{"formula": "Mn4Co3RaO12", "sg": "P-6m2", "xc": "ML-r2SCAN+U, with HSE06's ε∞", "static relative permittivity": 13.0}